Output of a DFT surrogate (not first-principles results).

Task: estimate the ML-r2SCAN on a learned potential's paths result for Co vacancy diffusion in monoclinic C₄Co [C2/m] (path: the easiest).
Answer: migration barrier 1.85 eV

Task: estimate the ML-r2SCAN on a learned potential's paths result for S vacancy diffusion in cubic In₃S₄ [Fd3̄m] (path: the easiest).
Answer: migration barrier 0.87 eV